Task: estimate the ML-r2SCAN+rVV10 result for the (101) surface plane of ScMg$_2$O$_2$(BO$_3$) (space group Pbam).
Answer: ionisation energy 5.70 eV